{"compound": "GaP/a-Si0.6Pr0.4O1.8 interface", "method": "ML-r2SCAN with hybrid band edges", "remark": "a learned potential made the glass; this method failed a lab check; 4f levels left out", "electron barrier [eV]": 2.33}
{"compound": "4H-SiC/a-LaO0.91N0.39 interface", "method": "ML-r2SCAN with hybrid band edges", "remark": "a learned potential made the glass; this method failed a lab check", "electron barrier [eV]": -0.50}
{"compound": "4H-SiC/a-Ba2B2O5 interface", "method": "ML-r2SCAN with hybrid band edges", "remark": "a learned potential made the glass; this method failed a lab check", "electron barrier [eV]": 0.58}
{"compound": "Si/a-Zr0.9Si0.1O1.71N0.19 interface", "method": "ML-r2SCAN with hybrid band edges", "remark": "a learned potential made the glass; this method failed a lab check", "electron barrier [eV]": 1.01}
{"compound": "3C-SiC/a-Zr0.6Ti0.4O2 interface", "method": "ML-r2SCAN with hybrid band edges", "remark": "a learned potential made the glass; this method failed a lab check", "electron barrier [eV]": 1.27}
{"compound": "4H-SiC/a-YScS3 interface", "method": "ML-r2SCAN with hybrid band edges", "remark": "a learned potential made the glass; this method failed a lab check", "electron barrier [eV]": 0.04}
{"compound": "In2AsP/a-La0.6Ta0.4O1.9 interface", "method": "ML-r2SCAN with hybrid band edges", "remark": "a learned potential made the glass; this method failed a lab check", "electron barrier [eV]": 2.95}
{"compound": "In2AsP/a-SiO2 interface", "method": "ML-r2SCAN with hybrid band edges", "remark": "a learned potential made the glass; this method failed a lab check", "electron barrier [eV]": 4.77}
{"compound": "amorphous In0.6Ta0.4O1.9 on monolayer MoTe2", "method": "ML-r2SCAN with hybrid band edges", "remark": "a learned potential made the glass; this method failed a lab check", "electron barrier [eV]": -0.12}
{"compound": "amorphous Al0.7Sc0.3O1.29N0.14 on 4H-SiC", "method": "ML-r2SCAN with hybrid band edges", "remark": "a learned potential made the glass; this method failed a lab check", "electron barrier [eV]": 0.99}
{"compound": "1L MoSe2/a-Si0.6Sr0.4O0.97N0.42 interface", "method": "ML-r2SCAN with hybrid band edges", "remark": "a learned potential made the glass; this method failed a lab check", "electron barrier [eV]": 2.67}
{"compound": "1L MoTe2/a-Si0.9Mg0.1O1.9 interface", "method": "ML-r2SCAN with hybrid band edges", "remark": "a learned potential made the glass; this method failed a lab check", "electron barrier [eV]": 2.25}